Crystal & Functional & Remark & Schottky barrier to the conduction band [eV] \\
\hline
W2B on 4H-SiC(0001) & ML-r2SCAN with HSE06 band edges & this method failed a lab check & 1.23 \\